Surrogate-model predictions for materials that may not exist (not first-principles results):

Ba₂Sb₃Sn₂O₂ (001) surface [#139]; ML-DFT (r2SCAN); surface energy 0.3 J/m²
Sc₃RhGa₂ (103) surface [#62]; ML-DFT (r2SCAN); surface energy 1.4 J/m²
Li₂SiO₃ (100) surface [#15]; ML-DFT (r2SCAN); surface energy 0.6 J/m²
TaRh₆Sc (001) surface [#123]; ML-DFT (r2SCAN); surface energy 2.4 J/m²
ThCu₂Ge₂ (104) surface [#139]; ML-DFT-PBEsol; surface energy 1.3 J/m²
Ho5In3Al [P4/mmm], (001) surface; ML-DFT (r2SCAN); surface energy 1.2 J/m²
CaIBr [Pnma], (201) surface; ML-r2SCAN+rVV10; surface energy 0.3 J/m²
Hf₇TlAs₁₀W₈N₄ (120) surface [#17]; ML-DFT (r2SCAN); surface energy 1.4 J/m²